Estimated by a model fitted to DFT

estimated HSE run on cubic diamond (C), Cl interstitial defect adjacent to N at a substitutional site (Clᵢ–N_C) (remark: shallow levels aren't counted) finished: (0/-) acceptor level above the valence band = 5.1 eV
ML-predicted HSE run on wurtzite AlN [P63mc], Ga on Al's site next to Nb on Al's site finished: pair binding energy (Ga_Al[0] + Nb_Al[+] ⇌ (Ga_Al-Nb_Al)[+], positive if bound) = 0.03 eV